Surrogate-model predictions

We ran ML-estimated r²SCAN+rVV10 on Y$_2$C(0001)/ZrS$_3$(001) (remark: this method failed a lab check: work of separation) and found that its work of separation is 2.86 J/m².
We ran ML-estimated r²SCAN+rVV10 on PtCoO$_2$(0001)/CaGa$_2$As$_2$(10$\bar{1}$4) (remark: this method failed a lab check: work of separation) and found that its work of separation is 3.18 J/m².
When the interface between Be(0001) and MgAl$_2$O$_4$(001) is calculated with ML-estimated r²SCAN+rVV10 (remark: this method failed a lab check: a work of adhesion's change between two substrates), the work of separation is 0.65 J/m².
When P42/nmc ZrO2(001) on P42/mcm AgTaF6(001) is calculated with ML-estimated r²SCAN+rVV10, the work of separation is 0.74 J/m².
We ran ML-estimated r²SCAN+rVV10 on Fm-3m VN(100) on P4/nmm TmOI(001) (remark: this method failed a lab check: work of separation) and found that its work of separation is 0.45 J/m².
When NdZn(100)/Cu$_3$NbSe$_4$(100) is calculated with ML-estimated r²SCAN+rVV10 (remark: this method failed a lab check: work of separation), the work of separation is 1.97 J/m².
When HfN(100)/SrAs(10$\bar{1}$0) is calculated with ML-estimated r²SCAN+rVV10 (remark: this method failed a lab check: work of separation), the work of separation is 1.42 J/m².
We ran ML-estimated r²SCAN+rVV10 on Cu(100)/Li$_2$Se(111) (remark: this method failed a lab check: work of separation) and found that its work of separation is 0.74 J/m².
We ran ML-estimated r²SCAN+rVV10 on R-3m As(0001) on Pnma Cr3C2(001) and found that its work of separation is 2.16 J/m².
When TmIn$_3$(111)/Ca$_2$SnO$_4$(010) is calculated with ML-estimated r²SCAN+rVV10 (remark: this method failed a lab check: work of separation), the work of separation is 2.15 J/m².
When α-W(110)/Ni$_3$C(10$\bar{1}$4) is calculated with ML-estimated r²SCAN+rVV10, the work of separation is 5.02 J/m².
We ran ML-estimated r²SCAN+rVV10 on Cmc21 Cs2S3(110) on I4/mcm CsN3(100) and found that its work of separation is 0.31 J/m².
When Fm-3m Rh(100) on P63/mcm Zr5Si3(0001) is calculated with ML-estimated r²SCAN+rVV10, the work of separation is 5.1 J/m².
We ran ML-estimated r²SCAN+rVV10 on P42/mnm RuO2(100) on F-43m BeTe(110) (remark: this method failed a lab check: work of separation) and found that its work of separation is 1.63 J/m².
We ran ML-estimated r²SCAN+rVV10 on PrPt$_2$(100)/Pb$_2$O$_3$(10$\bar{1}$) (remark: this method failed a lab check: work of separation) and found that its work of separation is 3.33 J/m².
We ran ML-estimated r²SCAN+rVV10 on P63/mmc Pt2B(0001) on P63mc CdSe(0001)A (remark: this method failed a lab check: work of separation) and found that its work of separation is 1.31 J/m².
We ran ML-estimated r²SCAN+rVV10 on Mo$_2$GaC(0001)/Sr$_2$NI(10$\bar{1}$4) (remark: this method failed a lab check: work of separation) and found that its work of separation is 1.41 J/m².
When TiGa$_3$(112)/Re(0001) is calculated with ML-estimated r²SCAN+rVV10, the work of separation is 3.96 J/m².
We ran ML-estimated r²SCAN+rVV10 on Y$_3$Ge$_4$(001)/Cu$_3$TaSe$_4$(110) (remark: this method failed a lab check: work of separation) and found that its work of separation is 1.07 J/m².
We ran ML-estimated r²SCAN+rVV10 on WSi$_2$(101)/Au(100) and found that its work of separation is 2.85 J/m².
When Gd$_2$BiO$_2$(001)/Ti$_2$C(100) is calculated with ML-estimated r²SCAN+rVV10, the work of separation is 2.43 J/m².
We ran ML-estimated r²SCAN+rVV10 on Fm-3m Pd(111) on Pm-3m TbZn(100) and found that its work of separation is 4.38 J/m².
When TiAl(110)/ZnAl$_2$Se$_4$(001) is calculated with ML-estimated r²SCAN+rVV10 (remark: this method failed a lab check: work of separation), the work of separation is 1.58 J/m².
When CuInSe$_2$(101)/MgAl$_2$C$_2$(0001) is calculated with ML-estimated r²SCAN+rVV10, the work of separation is 0.88 J/m².
We ran ML-estimated r²SCAN+rVV10 on PtTe(0001)/Ti$_6$O(10$\bar{1}$0) and found that its work of separation is 2.74 J/m².
We ran ML-estimated r²SCAN+rVV10 on cubic GaN(110)/InGaSb$_2$(100) [zincblende (110)] and found that its work of separation is 1.11 J/m².
When SrIn$_2$O$_4$(001)/SiO$_2$(100) [P4$_1$2$_1$2] is calculated with ML-estimated r²SCAN+rVV10, the work of separation is 2.42 J/m².
We ran ML-estimated r²SCAN+rVV10 on NiAs(10$\bar{1}$0)/cubic CdS(100) (remark: this method failed a lab check: work of separation) and found that its work of separation is 0.87 J/m².
We ran ML-estimated r²SCAN+rVV10 on SnTe(111)/ZrMo$_2$O$_8$(20$\bar{1}$) and found that its work of separation is 0.44 J/m².
When HfB$_2$(10$\bar{1}$1)/TiW(100) [bcc (100)] is calculated with ML-estimated r²SCAN+rVV10, the work of separation is 4.25 J/m².
When In(110)/WSi$_2$(101) is calculated with ML-estimated r²SCAN+rVV10, the work of separation is 1.59 J/m².
We ran ML-estimated r²SCAN+rVV10 on NdSb(100)/MgPSe$_3$(0001) (remark: this method failed a lab check: work of separation) and found that its work of separation is 0.51 J/m².